These calculated values have been blurred a little, so none is exact.

For reference, the approximate HSE E_bind for p-type limit, EF = Ev (positive if bound) for the chlorine–nitrogen complex (Cl_C–Nᵢ) in 4H-silicon carbide (remark: Cl_C–N_i(+2) is lower with its parts further apart; N_i can rearrange into a lower defect) is about -2.0 eV.
The approximate HSE number for the E_bind for (Ge_La-Ge_La)× from Ge_La′ + Ge_La• (positive if bound) of the germanium–germanium complex (Ge_La–Ge_La) in A-type lanthanum oxide is about 0.84 eV.
Question: For Fe on Ga's site next to interstitial H in beta-Ga2O3 (C2/m), what is the E_bind for (Fe_Ga-Hᵢ)• from Fe_Ga× + Hᵢ• (positive if bound) in approximate r²SCAN? Answer: -0.2 eV.
Method: approximate HSE; property: E_bind for (Nb_Zr-Sc_Zr)′′ from Nb_Zr′ + Sc_Zr′ (positive if bound); structure: the niobium–scandium complex (Nb_Zr–Sc_Zr) in m-zirconia; value: -0.13 eV.
Using approximate PBE0, we find that the E_bind for (N_O-V_O)× from N_O′ + V_O• (positive if bound) for the nitrogen–vacancy complex (N_O–V_O) in MgO (magnesium oxide) (Fm3̄m) is 0.30 eV.
In approximate r²SCAN, the E_bind for (F_O-Sr_Zr)′ from F_O• + Sr_Zr′′ (positive if bound) associated with the fluorine–strontium complex (F_O–Sr_Zr) in m-zirconia is 0.8 eV.
